Wherever a method is named below, the value is a machine-learned estimate of what it would give, not a calculation or measurement. Some random noise has been added.

For a system consisting of an interstitial Ru atom located at the Ge(001)/HfSn boundary (remark: an idealized interface), the ML-estimated r2SCAN bulk-to-interface segregation energy is -3.1 eV.
According to ML-estimated r2SCAN, the bulk-to-interface segregation energy for one Pd atom in an interstitial position at the junction of Mo3Si and Ge(111) (remark: an idealized interface) equals -2.59 eV.
Question: For C at a site normally held by Ga and an interstitial Cl atom in adjacent positions in the zinc-blende GaSb lattice, what is the neutral-pair binding energy in ML-estimated HSE06? Answer: about 0.37 eV.
In the ML-estimated r2SCAN+rVV10 description of Cu(001)/NbC(110) (rock salt structure) with 13.2 atoms/nm² of F between film and substrate (remark: this method has passed no lab check, and failed one on pairs that react), the relaxed film-substrate work of separation is 1.61 J/m2.
Evaluating the relaxed work of separation (impurity left on the energetically preferred surface) for Tl(0001) deposited over F at an areal density of 8.6 nm^-2 on Al-ended AlB2(0001) (aluminium diboride structure) (remark: not checked against measurements) with ML-estimated r2SCAN gives 0.59 J/m2.
At the ML-estimated r2SCAN level, the work of separation (relaxed, with the impurity staying on whichever surface gives the lower energy) for NiAl(110) deposited over 2.9 atoms/nm² of Al on TaN(11-20) (ε-TaN structure) (remark: not checked against measurements) is about 1.0 J/m2.
[ML-estimated r2SCAN+rVV10] The interfacial work of separation for CuAu(101) in contact with cuprite-type Cu2O(111) across an interface containing 8.6 Cl atoms per square nanometre (remark: this method failed a lab check: a work of adhesion's change between two substrates) is about 1.09 J/m2.
The ML-estimated HSE06 value of the pairing energy (isolated neutral defects minus neutral pair, positive if bound) for the Ga_W substitutional defect immediately neighbouring one B atom adsorbed on the sheet in monolayer WSe2 is 2.9 eV.
